{"formula": "Pd2PtZn4", "sg": "P-6", "case": "zinc diffusing interstitially, path: the easiest", "xc": "ML-r2SCAN on a learned potential's paths", "migration barrier [eV]": 0.32}
{"formula": "YSbS3", "sg": "P21/m", "case": "sulfur diffusing interstitially, path: the easiest", "xc": "ML-r2SCAN on a learned potential's paths", "migration barrier [eV]": 0.60}
{"formula": "chalcopyrite MgSiSb2", "case": "magnesium diffusion via vacancies, ion charge: 2, path: the easiest", "xc": "ML-r2SCAN on a learned potential's paths", "migration barrier [eV]": 0.63}
{"formula": "HgCd7S8", "sg": "F-43m", "case": "cadmium diffusion via vacancies, ion charge: 2, path: the easiest", "xc": "ML-HSE06 on a learned potential's paths", "migration barrier [eV]": 0.99}
{"formula": "Y4Ga3Sn8C", "sg": "Pmma", "case": "gallium diffusion via vacancies, path: the easiest", "xc": "ML-r2SCAN on a learned potential's paths", "migration barrier [eV]": 0.74}
{"formula": "Sc2(CO3)3 (scandium(III) carbonate)", "sg": "P-6", "case": "oxygen diffusion via vacancies, ion charge: -2, path: the easiest", "xc": "ML-r2SCAN on a learned potential's paths", "migration barrier [eV]": 0.59}
{"formula": "Tl3FeI5", "sg": "Pmma", "case": "iron diffusion via vacancies, ion charge: 2, path: the easiest", "xc": "ML-r2SCAN+U+rVV10 on a learned potential's paths", "migration barrier [eV]": 1.09}
{"formula": "GaAl3As4", "sg": "P-43m", "case": "Al migration by the vacancy mechanism, charge: 3, path: the easiest", "xc": "ML-r2SCAN on a learned potential's paths", "migration barrier [eV]": 1.87}
{"formula": "Rb2Ca2SeSF2", "sg": "P4mm", "case": "calcium diffusion via vacancies, ion charge: 1, path: the easiest", "xc": "ML-r2SCAN on a learned potential's paths", "migration barrier [eV]": 1.05}
{"formula": "Hg5In2S8", "sg": "C2", "case": "sulfur diffusion via vacancies, ion charge: 2, path: the easiest", "xc": "ML-HSE06 on a learned potential's paths", "migration barrier [eV]": 0.89}
{"formula": "cubic lutetium(III) oxide", "case": "oxygen diffusion via vacancies, ion charge: -2, path: the easiest", "xc": "ML-r2SCAN on a learned potential's paths", "migration barrier [eV]": 1.10}
{"formula": "Li6MgZn2Si3Se12", "sg": "Pnc2", "case": "lithium diffusing interstitially, ion charge: 1, path: the easiest", "xc": "ML-HSE06 on a learned potential's paths", "migration barrier [eV]": 0.31}
{"formula": "Dy3SbO7", "sg": "Cmcm", "case": "dysprosium diffusion via vacancies, ion charge: 3, path: the easiest", "xc": "ML-HSE06 on a learned potential's paths", "migration barrier [eV]": 2.49}
{"formula": "LaHo3Se6", "sg": "P21/m", "case": "lanthanum diffusion via vacancies, ion charge: 3, path: the easiest", "xc": "ML-r2SCAN+rVV10 on a learned potential's paths", "migration barrier [eV]": 1.56}
{"formula": "HfTi2SnW2O12", "sg": "P-42m", "case": "oxygen diffusing interstitially, path: the easiest", "xc": "ML-r2SCAN on a learned potential's paths", "migration barrier [eV]": 0.85}
{"formula": "LaMnAsO6", "sg": "P312", "case": "arsenic diffusion via vacancies, ion charge: 2, path: the easiest", "xc": "ML-r2SCAN on a learned potential's paths", "migration barrier [eV]": 2.55}